Machine-learning estimates, not calculations

When K (110) on a ZrO2 (001) (tetragonal zirconia type) substrate is calculated with ML-r2SCAN+rVV10 (remark: this method failed a lab check: a work of adhesion's change between two substrates), the ideal work of separation is 0.74 J m⁻². We ran ML-r2SCAN+rVV10 on a cubic SrTl (110)/cubic LiF (100) junction (remark: this method failed a lab check: work of separation) and found that its ideal work of separation is 0.46 J m⁻².